Surrogate-model predictions

estimated r²SCAN+rVV10 predicts that FeRh(100) (Pm$\bar{3}$m)/ScAlN$_2$(100) (Pmc2$_1$) [wurtzite (11-20)] (remark: this method failed a lab check: work of separation) has an ideal work of separation of 2.61 J/m².
estimated r²SCAN+rVV10 predicts that Im-3m W(100) on Fd-3m LaRu2(110) has an ideal work of separation of 5.62 J/m².
estimated r²SCAN+rVV10 predicts that MoN(10$\bar{1}$0) (P6$_3$mc)/SrMg(110) (Pm$\bar{3}$m) has an ideal work of separation of 2.19 J/m².
estimated r²SCAN+rVV10 gives Zr(0001) on Li2O(110) (antifluorite structure) (remark: this method failed a lab check: a work of adhesion's change between two substrates) an ideal work of separation of 1.74 J/m².
estimated r²SCAN+rVV10 gives MgCO$_3$(10$\bar{1}$4) (R$\bar{3}$c)/Cs$_2$PbCl$_6$(100) (Fm$\bar{3}$m) an ideal work of separation of 0.18 J/m².
estimated r²SCAN+rVV10 predicts that I4/mmm WSi2(101) on P63/mmc Tl(0001) has an ideal work of separation of 1.42 J/m².
estimated r²SCAN+rVV10 gives Ru(0001)/thortveitite-structured Y$_2$Si$_2$O$_7$(110) (remark: this method failed a lab check: a work of adhesion's change between two substrates) an ideal work of separation of 1.08 J/m².
estimated r²SCAN+rVV10 gives Fm-3m Rb2Se(110) on Cmc21 ZrGeTe4(010) an ideal work of separation of 0.35 J/m².
estimated r²SCAN+rVV10 predicts that ScAuSn(110) (F$\bar{4}$3m)/ZnSe$_2$(110) (Pa$\bar{3}$) has an ideal work of separation of 2.1 J/m².
estimated r²SCAN+rVV10 predicts that TiC(100) (Fm$\bar{3}$m)/Ba$_2$CaWO$_6$(001) (I4/m) (remark: this method failed a lab check: work of separation) has an ideal work of separation of 1.99 J/m².
estimated r²SCAN+rVV10 predicts that Nb(110)/tugarinovite-structured WO$_2$(100) (remark: this method has passed no lab check, and failed one on pairs that react) has an ideal work of separation of 3.01 J/m².
estimated r²SCAN+rVV10 gives P3121 GeO2(10-10) on F-43m SiGe(110) an ideal work of separation of 2.57 J/m².